Surrogate-model predictions

Fd-3m YPt2(100) on F-43m CuBr(100) by ML-estimated r²SCAN+rVV10 (remark: this method failed a lab check: work of separation) => work of separation 1.89 J/m²
I-42d ZnGeAs2(110) on Pnma BaCO3(001) by ML-estimated r²SCAN+rVV10 => work of separation 0.32 J/m²
Sr(001) on NiSi2(110) (fluorite structure) by ML-estimated r²SCAN+rVV10 (remark: this method has passed no lab check, and failed one on pairs that react) => work of separation 1.94 J/m²
P6/mmm ZrB2(0001) on I4/mcm CuAl2(110) by ML-estimated r²SCAN+rVV10 => work of separation 3.71 J/m²
F-43m InAs(110) on P63/mmc K3Bi(10-10) by ML-estimated r²SCAN+rVV10 => work of separation 0.49 J/m²
P21/m MoTe2(001) on P6/mmm Li3N(10-10) by ML-estimated r²SCAN+rVV10 (remark: this method failed a lab check: work of separation) => work of separation 0.53 J/m²
Pm-3m YZn(100) on Pnma Co2Si(100) by ML-estimated r²SCAN+rVV10 => work of separation 4.37 J/m²
Pnma NiGe(001) on Cmc21 K2Se3(010) by ML-estimated r²SCAN+rVV10 (remark: this method failed a lab check: work of separation) => work of separation 1.08 J/m²
Cmcm Hf3AlN(001) on R-3m CuAlO2(11-20) by ML-estimated r²SCAN+rVV10 (remark: this method failed a lab check: work of separation) => work of separation 2.03 J/m²
R-3c Zr3O(0001) on I-42d CuAlSe2(103) by ML-estimated r²SCAN+rVV10 (remark: this method failed a lab check: work of separation) => work of separation 2.66 J/m²
P21/c MoO2(10-1) on Fm-3m Rh(111) by ML-estimated r²SCAN+rVV10 => work of separation 2.23 J/m²
Pbcn W2C(010) on Pnma YAlO3(110) by ML-estimated r²SCAN+rVV10 (remark: this method failed a lab check: work of separation) => work of separation 2.55 J/m²
Cr(110) bonded to spinel-structured ZnGa2O4(001) by ML-estimated r²SCAN+rVV10 (remark: this method failed a lab check: a work of adhesion's change between two substrates) => work of separation 1.9 J/m²
Al(001) bonded to W5Si3-structured W5Si3(101) by ML-estimated r²SCAN+rVV10 (remark: this method has passed no lab check, and failed one on pairs that react) => work of separation 3.24 J/m²
C2/m Ni3Sn4(20-1) on C2/m NbAs2(001) by ML-estimated r²SCAN+rVV10 => work of separation 2.29 J/m²
Pnma YF3(010) on I-42d ZnSnSb2(110) by ML-estimated r²SCAN+rVV10 => work of separation 0.3 J/m²
P63/mmc Ti(10-11) on P63/mmc Ti3SiC2(0001) by ML-estimated r²SCAN+rVV10 => work of separation 5.13 J/m²
Fm-3m Li2Se(110) on R-3m KLuS2(10-14) by ML-estimated r²SCAN+rVV10 => work of separation 0.65 J/m²
P6/mmm ThIr5(10-10) on P63/mmc Pt2Si3(0001) by ML-estimated r²SCAN+rVV10 => work of separation 4.07 J/m²
Fdd2 Y3Ge5(010) on P4/mmm NbRu(101) by ML-estimated r²SCAN+rVV10 => work of separation 2.92 J/m²
P6/mmm ThNi2(0001) on Pnnm Zr2Se(100) by ML-estimated r²SCAN+rVV10 => work of separation 3.04 J/m²
Cc Cu2SiSe3(010) on Pm-3m SrTiO3(110) by ML-estimated r²SCAN+rVV10 => work of separation 1.33 J/m²
Pb(111) bonded to wolframite-structured MgWO4(010) by ML-estimated r²SCAN+rVV10 (remark: this method failed a lab check: a work of adhesion's change between two substrates) => work of separation 0.39 J/m²
Fm-3m Au(100) on Pnma ZrPtGe(101) by ML-estimated r²SCAN+rVV10 => work of separation 2.61 J/m²